Machine-learning estimates, not calculations

baddeleyite (ZrO2), In_Zr-Zn_Zr complex | ML-estimated HSE06 | fixed-charge binding energy (q = -3) -0.22 eV
polar orthorhombic HfO2 (Pca21), Lu occupying one Hf site next to Hf at an interstitial site | ML-HSE06 | binding energy (attraction positive) for Lu_Hf(-1) + Hf_i(-3) → Lu_Hf–Hf_i(-4) -0.09 eV
α-quartz SiO2, S replacing an O atom beside O substituting for Si | surrogate HSE06 | binding energy (attraction positive) for O_Si(-1) + S_O(0) → O_Si–S_O(-1) 2.94 eV
wurtzite AlN (P63mc), Zn on the Al sublattice paired with the P-on-N substitution at nearest-neighbour distance | estimated HSE06 | fixed-charge binding energy for P_N(0) + Zn_Al(-1) → P_N–Zn_Al(-1) 0.23 eV
3C-SiC, nearest-neighbor pair of an O_C substitution and Hf replacing a C atom | surrogate HSE06 | binding energy (positive if they attract) (Hf_C(+1) + O_C(+2) → Hf_C–O_C(+3)) -0.1 eV
α-Al2O3, single Te atom replacing O directly beside a vacancy on the Al sublattice | ML-predicted HSE06 | binding energy associated with Te_O(+2) + v_Al(+2) → Te_O–v_Al(+4) 6.95 eV
zinc-blende GaAs, one Te atom in place of a host As atom and the Al_Ga substitutional defect side by side | ML-predicted HSE06 | binding energy (attraction positive) for Al_Ga(0) + Te_As(+1) → Al_Ga–Te_As(+1) -0.01 eV
HfZrO4 (Pc), Li on Hf's site next to Li on Zr's site, an ordered alloy | ML-HSE06 | binding energy (positive if they attract) (Li_Hf(-1) + Li_Zr(-1) → Li_Hf–Li_Zr(-2)) 1.34 eV
wurtzite GaN (P63mc), complex of a C_N substitution and Ca replacing a Ga atom | ML-predicted HSE06 | binding energy in the neutral charge state 0.76 eV